* La₂AlGe₃ (Pma2): ML-r²SCAN volume per atom 24.3 Å^3/atom
* Cu₂Bi₅Sb₂Pt₂Au₈ (I4/mmm): ML-r2SCAN+rVV10 volume per atom 21.4 Å^3/atom
* ordered PbSe₁.₅S₀.₅ (C2/c): ML-r2SCAN+rVV10 volume per atom 27.2 Å^3/atom
* ordered MoTe₀.₅S₁.₅ (Cmce): ML-r2SCAN+D4 volume per atom 20.3 Å^3/atom
* Fe₃(O₂)₄(NO₄)₂ (C2/m): ML-r2SCAN+U volume per atom 13.6 Å^3/atom
* Hf₂NiPt (P4/mmm): ML-r²SCAN volume per atom 17.1 Å^3/atom
* Sr₈Ti₇PtAu₂N₉ (Immm): ML-r²SCAN volume per atom 18.0 Å^3/atom
* Y4Te2O (R-3m): ML-r²SCAN volume per atom 25.5 Å^3/atom
* CeSc₆S₈ (Fm-3m): ML-r²SCAN volume per atom 19.8 Å^3/atom
* Sr₁₈Mo₁₃O₄₂ (P1): ML-r2SCAN+U volume per atom 13.8 Å^3/atom
* La₂Pt₄Zn₃In (P6mm): ML-r²SCAN volume per atom 20.0 Å^3/atom
* NaEuCH₆ (Cmme): ML-r²SCAN volume per atom 11.2 Å^3/atom
* Rb₂WCl₄F₂ (C2/m): ML-r2SCAN+U volume per atom 25.3 Å^3/atom
* Lu₃TiIn₇IrW (F-43m): ML-r²SCAN volume per atom 22.0 Å^3/atom
* ordered K₀.₂Rb₀.₈H (Immm): ML-r2SCAN+rVV10 volume per atom 25.1 Å^3/atom
* SnPdHf₃ (P2₁/m): ML-r²SCAN volume per atom 20.7 Å^3/atom
* Li5Sr2Pd5 (Pmmm): ML-r²SCAN volume per atom 18.2 Å^3/atom
* C18H14Br4CuN4O10 (P-1): ML-r2SCAN+rVV10 volume per atom 11.1 Å^3/atom
* Fr2KPdF6 (I4/mmm): ML-r²SCAN volume per atom 19.8 Å^3/atom
* Y2Sc2Ga2O (I4/mmm): ML-r²SCAN volume per atom 20.2 Å^3/atom
* ordered Sn₃As₃.₅P₀.₅ (C2): ML-r2SCAN+rVV10 volume per atom 27.4 Å^3/atom
* La7GdAl20Cr5 (I-42m): ML-r²SCAN volume per atom 21.4 Å^3/atom
* Ba₂Ti₃MnF₁₆ (Cm): ML-r2SCAN+U volume per atom 14.5 Å^3/atom
* CdTe₃ (R-3m): ML-vdW-DF-cx volume per atom 29.1 Å^3/atom
* K₂Ti₃F₉ (C2/m): ML-r²SCAN volume per atom 15.2 Å^3/atom
* Sc₂CoSn₂ (C2/m): ML-r²SCAN volume per atom 20.5 Å^3/atom
* Ca4RhGe (C2/c): ML-r²SCAN volume per atom 28.3 Å^3/atom
* Ca₃Zn₃Ag₅Sn₁₂Pt₄₅ (F222): ML-r²SCAN volume per atom 17.2 Å^3/atom
* Ga₅Bi₂AuSe₂ (P-3m1): ML-r2SCAN+rVV10 volume per atom 26.0 Å^3/atom
* B₂O₃ (P6₁): ML-r2SCANh volume per atom 8.45 Å^3/atom
* BeGa2SnO6 (Pnma): ML-HSE06 volume per atom 9.98 Å^3/atom
* ordered Mg₀.₅Zn₀.₅Cu₂Al (P4/mmm): ML-r²SCAN volume per atom 13.1 Å^3/atom